Wherever a method is named below, the value is a machine-learned estimate of what it would give, not a calculation or measurement. Some random noise has been added.

The predicted binding energy (positive if they attract) (between neutral defects) for P on S's site next to interstitial Cl in 2H-WS2 (P63/mmc), using ML-predicted HSE06 hybrid DFT, is about 2.2 eV.
According to ML-predicted HSE06 hybrid DFT, the binding energy (neutral defects, positive = bound) for a Ni–Te defect pair (Ni<sub>Be</sub>–Te<sub>O</sub>) in wurtzite BeO equals 2.6 eV.
In ML-predicted HSE06 hybrid DFT, the binding energy (energy released when two neutral defects form a neutral pair) associated with a pair of adjacent defects in MoSe₂ monolayer comprising the rhenium-on-Mo substitution and the V_Se defect is 1.4 eV.
Next is a vacancy of O next to N on O's site in InGaZnO4 (P2/m, an ordered alloy), where ML-predicted HSE06 hybrid DFT puts the E_b (energy cost of separating the pair) for neutral pair from neutral constituents at about 1.40 eV.
With exchange and correlation described by ML-predicted HSE06 hybrid DFT, the binding energy (positive if they attract) (between neutral defects) for a chromium–aluminum defect pair (CrGa–AlGa) in gallium(III) phosphide is about 0.35 eV.
The association energy (neutral defects, positive if bound) obtained with ML-predicted HSE06 hybrid DFT for the Ti interstitial complexed with an As-on-O substitution (Ti_i–As_O) in alpha-aluminium oxide is about 5.6 eV.
